orthorhombic BaScF₅ (Pbcm, no. 57)
functional: ML-r2SCAN meta-GGA
high-frequency edge of the phonon DOS: 576 cm^-1

triclinic MnTa₃(PO₄)₆ (P1, no. 1)
functional: ML-r2SCAN+U
high-frequency edge of the phonon DOS: 1313 cm^-1

orthorhombic CdZnSb₂ (P2₁2₁2₁, no. 19)
functional: ML-r2SCAN+rVV10
high-frequency edge of the phonon DOS: 197 cm^-1

YPS4 (P-1)
functional: ML-r2SCAN+rVV10
high-frequency edge of the phonon DOS: 631 cm^-1

orthorhombic SmCa₂VN₄ (Pmn2₁, no. 31)
functional: ML-r2SCAN meta-GGA
high-frequency edge of the phonon DOS: 846 cm^-1

monoclinic NaFeAgSnF₈ (Cc, no. 9)
functional: ML-r2SCAN+U
high-frequency edge of the phonon DOS: 587 cm^-1

RbCd(CO3)F (P-6c2)
functional: ML-r2SCAN+U
high-frequency edge of the phonon DOS: 1529 cm^-1

ThHTeCl (R3m)
functional: ML-r2SCAN+rVV10
high-frequency edge of the phonon DOS: 1178 cm^-1

monoclinic La₈MgZn₃B₁₆O₄₀ (P2₁/m, no. 11)
functional: ML-r2SCAN+U
high-frequency edge of the phonon DOS: 1333 cm^-1

orthorhombic InF₄ (Ccce, no. 68)
functional: ML-r2SCAN meta-GGA
high-frequency edge of the phonon DOS: 764 cm^-1

hexagonal KCuSe (P6₃/mmc, no. 194)
functional: ML-r2SCAN meta-GGA
high-frequency edge of the phonon DOS: 221 cm^-1

cubic Pt₂ZrGa (Fm3̄m, no. 225)
functional: ML-r2SCAN meta-GGA
high-frequency edge of the phonon DOS: 215 cm^-1